Values estimated by a neural network for possibly hypothetical materials (not simulated directly):

When CdCu₂SiPd₄Se₄S₄ (#2) is calculated with ML-HSE, the formation energy per atom is -0.51 eV per atom. We ran ML-HSE on Cs2KSbS4 (I-4) and found that its formation energy per atom is -0.98 eV per atom. We ran ML-r²SCAN on La₁₁ScMn₄O₃ (#149) and found that its formation energy per atom is -0.91 eV per atom. We ran ML-HSE06+D3 on KCdInP₂ (#62) and found that its formation energy per atom is -0.36 eV per atom. We ran ML-r²SCAN on Si2TiTa2 (Cmmm) and found that its formation energy per atom is -0.61 eV per atom. We ran ML-r²SCAN on TaIr₅ (#65) and found that its formation energy per atom is -0.45 eV per atom. When LuVNi2C4 (R3m) is calculated with ML-r²SCAN, the formation energy per atom is -0.23 eV per atom. We ran ML-r²SCAN+rVV10 on C16H20Fe4MoS4O20 (I-42m) and found that its formation energy per atom is -0.75 eV per atom.